IrRhY (Cmcm, orthorhombic), vacancy-mediated Y self-diffusion, path: the easiest by ML-r2SCAN on a learned potential's paths => activation energy for migration 1.59 eV
WZrSrO6 (P-31c, trigonal), Sr interstitial migration, ion charge: 2, path: the easiest by ML-HSE06 on a learned potential's paths => activation energy for migration 0.99 eV
GeMn2O9P2 (C2, monoclinic), vacancy-mediated Ge self-diffusion, ion charge: 2, path: the easiest by ML-HSE06 on a learned potential's paths => activation energy for migration 1.85 eV
Pd3BBi (Pm-3m, cubic), vacancy-mediated Pd self-diffusion, path: the easiest by ML-r2SCAN on a learned potential's paths => activation energy for migration 0.70 eV
Cu3Mg2O5 (Cmmm, orthorhombic), vacancy-mediated Mg self-diffusion, ion charge: 2, path: the easiest by ML-HSE06 on a learned potential's paths => activation energy for migration 1.40 eV
LiCu2VS4 (P-42m), S migration by the vacancy mechanism, charge: -2, path: the easiest by ML-r2SCAN on a learned potential's paths => activation energy for migration 1.20 eV
TiCaO3 (Pnma, orthorhombic), vacancy-mediated Ca self-diffusion, ion charge: 2, path: the easiest by ML-HSE06 on a learned potential's paths => activation energy for migration 2.87 eV
GdAl3Bi3PO13 (R3m), Al migration by the vacancy mechanism, charge: 3, path: the easiest by ML-r2SCAN on a learned potential's paths => activation energy for migration 2.52 eV
Co11Sb5 (Pm-3m, cubic), vacancy-mediated Co self-diffusion, path: the easiest by ML-r2SCAN on a learned potential's paths => activation energy for migration 1.38 eV
Ti15VS32 (R-3m), Ti migration by the vacancy mechanism, charge: 1, path: the easiest by ML-r2SCAN on a learned potential's paths => activation energy for migration 1.32 eV
MgYLaO4 (P-3m1, trigonal), Y interstitial migration, ion charge: 2, path: the easiest by ML-HSE06 on a learned potential's paths => activation energy for migration 1.52 eV
SnCu4Ge (Cmcm, orthorhombic), vacancy-mediated Ge self-diffusion, path: the easiest by ML-r2SCAN on a learned potential's paths => activation energy for migration 0.93 eV
ZnGeAs2 (I-42d, tetragonal), vacancy-mediated Zn self-diffusion, ion charge: 2, path: the easiest by ML-HSE06 on a learned potential's paths => activation energy for migration 1.55 eV
TaCoSr2O6 (P222, orthorhombic), vacancy-mediated Ta self-diffusion, ion charge: 1, path: the easiest by ML-r2SCAN on a learned potential's paths => activation energy for migration 3.38 eV
NbSe2 (Cmcm, orthorhombic), Se interstitial migration, path: the easiest by ML-r2SCAN on a learned potential's paths => activation energy for migration 0.36 eV
Cs6In2GaSb12P7 (P4/mmm), Ga migration by the vacancy mechanism, charge: 1, path: the easiest by ML-HSE06 on a learned potential's paths => activation energy for migration 1.44 eV
TiBi8F6 (Pmmn, orthorhombic), vacancy-mediated F self-diffusion, ion charge: 1, path: the easiest by ML-r2SCAN on a learned potential's paths => activation energy for migration 0.80 eV
Th3CeO8 (P4_2/mnm, tetragonal), O interstitial migration, path: the easiest by ML-HSE06 on a learned potential's paths => activation energy for migration 1.25 eV
AgBiW2O8 (C2/m), Ag migration by the interstitial mechanism, charge: 1, path: the easiest by ML-HSE06 on a learned potential's paths => activation energy for migration 0.93 eV
NiCaO2 (Cmcm, orthorhombic), O interstitial migration, ion charge: -2, path: the easiest by ML-HSE06 on a learned potential's paths => activation energy for migration 1.28 eV
La4Ti4O12NF (F-43m), F migration by the interstitial mechanism, charge: -1, path: the easiest by ML-r2SCAN+U on a learned potential's paths => activation energy for migration 0.66 eV
In2AuPd5 (Pbam, orthorhombic), In interstitial migration, path: the easiest by ML-r2SCAN on a learned potential's paths => activation energy for migration 0.70 eV
AlLaSe2 (Pm, monoclinic), La interstitial migration, ion charge: 1, path: the easiest by ML-HSE06 on a learned potential's paths => activation energy for migration 1.37 eV
NH7F4 (R3c, rhombohedral), vacancy-mediated H self-diffusion, ion charge: 2, path: the easiest by ML-HSE06 on a learned potential's paths => activation energy for migration 0.30 eV